A fitted model's guesses for possibly hypothetical materials (not calculations)

When monolayer SnO on Zn(0001) is calculated with ML-r²SCAN+rVV10, the unrelaxed work of adhesion is 0.40 J m-2. When the PtTe/InSe monolayer junction is calculated with ML-r²SCAN+rVV10, the unrelaxed work of adhesion is 0.31 J m-2. When the VS₂/SnS₂ monolayer junction is calculated with ML-r²SCAN+rVV10, the unrelaxed work of adhesion is 0.24 J m-2. We ran ML-r²SCAN+rVV10 on the CoSi₂(111)/ZrSe₂ monolayer junction and found that its unrelaxed work of adhesion is 0.69 J m-2. We ran ML-r²SCAN+rVV10 on the ZrSiSe/HfS₂ monolayer junction and found that its unrelaxed work of adhesion is 0.25 J m-2. We ran ML-r²SCAN+rVV10 on the VS₂/PtTe₂ monolayer junction and found that its unrelaxed work of adhesion is 0.34 J m-2. When the TiS₂/SnS₂ monolayer junction is calculated with ML-r²SCAN+rVV10, the unrelaxed work of adhesion is 0.23 J m-2. When the Cd(101̄0)/SnS₂ monolayer junction is calculated with ML-r²SCAN+rVV10, the unrelaxed work of adhesion is 0.50 J m-2. When the Pd(110)/ZrNCl monolayer junction is calculated with ML-r²SCAN+rVV10, the unrelaxed work of adhesion is 0.65 J m-2. When the NbC(100)/α-In₂Se₃ monolayer (octahedral In down) junction is calculated with ML-r²SCAN+rVV10, the unrelaxed work of adhesion is 0.87 J m-2. When monolayer PdSe2 on TaC(100) is calculated with ML-r²SCAN+rVV10, the unrelaxed work of adhesion is 1.49 J m-2. We ran ML-r²SCAN+rVV10 on the Zn(0001)/Bi₂Te₃ monolayer junction and found that its unrelaxed work of adhesion is 0.45 J m-2. We ran ML-r²SCAN+rVV10 on the Hf(101̄0)/InSe monolayer junction and found that its unrelaxed work of adhesion is 5.03 J m-2. We ran ML-r²SCAN+rVV10 on the HfSiS/PtSe₂ monolayer junction and found that its unrelaxed work of adhesion is 0.30 J m-2. We ran ML-r²SCAN+rVV10 on the ZrSiSe/ZrNCl monolayer junction and found that its unrelaxed work of adhesion is 0.23 J m-2. When the Ir(100)/BiOCl monolayer junction is calculated with ML-r²SCAN+rVV10, the unrelaxed work of adhesion is 0.69 J m-2. We ran ML-r²SCAN+rVV10 on the CoSi₂(110)/Sb₂Te₃ monolayer junction and found that its unrelaxed work of adhesion is 1.19 J m-2. When the Cu(110)/SnSe₂ monolayer junction is calculated with ML-r²SCAN+rVV10, the unrelaxed work of adhesion is 3.69 J m-2. We ran ML-r²SCAN+rVV10 on monolayer ZrS2 on Tl(10-10) and found that its unrelaxed work of adhesion is 0.56 J m-2. We ran ML-r²SCAN+rVV10 on the Cu(100)/SnSe₂ monolayer junction and found that its unrelaxed work of adhesion is 3.07 J m-2. We ran ML-r²SCAN+rVV10 on the NiSi₂(111)/TiS₃ monolayer junction and found that its unrelaxed work of adhesion is 0.62 J m-2. When monolayer WSe2 on NiTe2 is calculated with ML-r²SCAN+rVV10, the unrelaxed work of adhesion is 0.30 J m-2. We ran ML-r²SCAN+rVV10 on the Cu(111)/SnS monolayer junction and found that its unrelaxed work of adhesion is 1.05 J m-2. When the Hf(0001)/ZrSe₂ monolayer junction is calculated with ML-r²SCAN+rVV10, the unrelaxed work of adhesion is 2.40 J m-2.